Rough figures, taken from calculations and perturbed at random

* HfO2 (Pca21), K migration by the interstitial mechanism, polar orthorhombic, charge +1: approximate DFT (r2SCAN) migration barrier along [1 0 0] 1.61 eV
* InGaZnO₄ (P2/m), Si substituting for Ga paired with Li substituting for Zn, atomically ordered alloy: approximate hybrid DFT (HSE06) charge-state transition level (+/0) referenced to the VBM 0.39 eV
* corundum (Al₂O₃), Cu in an interstitial position paired with La substituting for Al: approximate hybrid DFT (HSE06) (remark: the host may rearrange around La_Al–Cu_i(-1); the host may rearrange around Cu_i(-1)) complex binding energy ((La_{Al}–Cuᵢ)[-] formed from La_{Al}[0] + Cuᵢ[-], positive if bound) 0.87 eV
* monoclinic ZrO2 (P21/c), La on Zr's site next to Si on Zr's site: approximate hybrid DFT (HSE06) (remark: the host may rearrange around La_Zr–Si_Zr(+1); the host may rearrange around La_Zr–Si_Zr(+2)) charge-state transition level (2+/+) referenced to the VBM 0.54 eV